Machine-learning estimates, not calculations

Formula & Theory & Remark & Result \\
\hline
I4/mcm Cr5B3(001)/Pnma Ba3GeO(010) stack & ML-r2SCAN+rVV10 & this method failed a lab check: work of separation & work per unit area to separate the interface into two free surfaces 1.58 J/m² \\
R-3c Ni3C(10-14)/Fm-3m KH(110) stack & ML-r2SCAN+rVV10 & this method failed a lab check: work of separation & work per unit area to separate the interface into two free surfaces 1.45 J/m² \\
P63/mmc Zn(0001)/Fm-3m AgCl(110) stack & ML-r2SCAN+rVV10 & this method failed a lab check: work of separation & work per unit area to separate the interface into two free surfaces 0.96 J/m² \\
Pm-3m LaZn(110) on P63/mmc Dy(0001) & ML-r2SCAN+rVV10 & - & work per unit area to separate the interface into two free surfaces 2.02 J/m² \\
P63/mmc WB2(0001) on I4/mcm Hf2Ge(112) & ML-r2SCAN+rVV10 & - & work per unit area to separate the interface into two free surfaces 4.56 J/m² \\
Pm-3m CoAl(100)/Pm-3m FeCo(110) stack & ML-r2SCAN+rVV10 & - & work per unit area to separate the interface into two free surfaces 4.64 J/m² \\
P4/nmm PbClF(001) on F-43m CdS(110) & ML-r2SCAN+rVV10 & - & work per unit area to separate the interface into two free surfaces 0.4 J/m² \\
Fm-3m Mg2Sn(111)/P63/mmc WS2(0001) stack & ML-r2SCAN+rVV10 & - & work per unit area to separate the interface into two free surfaces 0.5 J/m² \\
Fd-3m Ge(110)/Pm-3m TlBr(100) stack & ML-r2SCAN+rVV10 & - & work per unit area to separate the interface into two free surfaces 0.3 J/m² \\
P4/mcc NbTe4(110) on P21/c Pt5Se4(001) & ML-r2SCAN+rVV10 & - & work per unit area to separate the interface into two free surfaces 0.53 J/m² \\
Fm-3m Pb(100)/Fm-3m LaMg3(100) stack & ML-r2SCAN+rVV10 & - & work per unit area to separate the interface into two free surfaces 1.63 J/m² \\
P4/mbm RbAlF4(100)/C2/c GdNbO4(110) stack & ML-r2SCAN+rVV10 & - & work per unit area to separate the interface into two free surfaces 1.1 J/m² \\
Fm-3m InTe(111)/P63/mmc PdTe(10-10) stack & ML-r2SCAN+rVV10 & - & work per unit area to separate the interface into two free surfaces 0.88 J/m² \\
Pm-3m FeRh(110) on Fm-3m SnF3(100) & ML-r2SCAN+rVV10 & this method failed a lab check: work of separation & work per unit area to separate the interface into two free surfaces 0.6 J/m² \\
Sr(001) in contact with Hf-terminated aluminium diboride-structured HfB2(0001) & ML-r2SCAN+rVV10 & this method has passed no lab check, and failed one on pairs that react & reversible work per unit area to separate the interface into two free surfaces 1.67 J/m² \\
I4/mmm TiH2(112)/C2/m TiO(20-1) stack & ML-r2SCAN+rVV10 & - & work per unit area to separate the interface into two free surfaces 2.62 J/m² \\